Estimated by a model fitted to DFT

PtGe(001) deposited on NaHF<sub>2</sub>(01-12)
functional: ML-estimated r2SCAN+rVV10
remark: this method failed a lab check: work of separation
work per unit area to separate the interface into two free surfaces: 0.3 J m⁻²

WB(001) deposited on SrPd<sub>5</sub>(10-10)
functional: ML-estimated r2SCAN+rVV10
work per unit area to separate the interface into two free surfaces: 3.72 J m⁻²

Al(100) deposited on YOF(0001)
functional: ML-estimated r2SCAN+rVV10
remark: this method failed a lab check: work of separation
work per unit area to separate the interface into two free surfaces: 0.34 J m⁻²

BaMoO<sub>3</sub>(100) deposited on TmTl(110)
functional: ML-estimated r2SCAN+rVV10
work per unit area to separate the interface into two free surfaces: 2.76 J m⁻²

LaNi<sub>2</sub>(110) deposited on hexagonal GaN(10-10)
functional: ML-estimated r2SCAN+rVV10
remark: this method failed a lab check: work of separation
work per unit area to separate the interface into two free surfaces: 2.33 J m⁻²

Ti<sub>2</sub>InN(0001) deposited on GeSe(100)
functional: ML-estimated r2SCAN+rVV10
remark: this method failed a lab check: work of separation
work per unit area to separate the interface into two free surfaces: 2.95 J m⁻²

TiGa<sub>3</sub>(001) deposited on NaN<sub>3</sub>(01-12)
functional: ML-estimated r2SCAN+rVV10
remark: this method failed a lab check: work of separation
work per unit area to separate the interface into two free surfaces: 0.83 J m⁻²

Pd(100) deposited on BaCu<sub>2</sub>S<sub>2</sub>(101)
functional: ML-estimated r2SCAN+rVV10
remark: this method failed a lab check: work of separation
work per unit area to separate the interface into two free surfaces: 2.08 J m⁻²

Mo<sub>2</sub>N(100)–Rh(001) interface
functional: ML-estimated r2SCAN+rVV10
remark: this method has passed no lab check, and failed one on pairs that react
reversible work per unit area to separate the interface into two free surfaces: 4.34 J m⁻²

NbSb<sub>2</sub>(10-1) deposited on Ta(110)
functional: ML-estimated r2SCAN+rVV10
work per unit area to separate the interface into two free surfaces: 2.57 J m⁻²

HoTl(100) deposited on Au(110)
functional: ML-estimated r2SCAN+rVV10
work per unit area to separate the interface into two free surfaces: 3.54 J m⁻²

Pd2Ge(11-21) [P-62m]/BaNiO3(10-10) [P63/mmc] junction
functional: ML-estimated r2SCAN+rVV10
remark: this method failed a lab check: work of separation
work per unit area to separate the interface into two free surfaces: 1.17 J m⁻²

Co<sub>2</sub>MnGe(100) deposited on Ru(10-10)
functional: ML-estimated r2SCAN+rVV10
work per unit area to separate the interface into two free surfaces: 5.24 J m⁻²

Pm-3m NdCd(111) on P6/mmm YGa2(0001)
functional: ML-estimated r2SCAN+rVV10
work per unit area to separate the interface into two free surfaces: 2.25 J m⁻²

RbN<sub>3</sub>(100) deposited on cubic HfO<sub>2</sub>(111)
functional: ML-estimated r2SCAN+rVV10
work per unit area to separate the interface into two free surfaces: 0.56 J m⁻²

KAuO<sub>2</sub>(001) deposited on cubic ZrO<sub>2</sub>(111)
functional: ML-estimated r2SCAN+rVV10
work per unit area to separate the interface into two free surfaces: 0.29 J m⁻²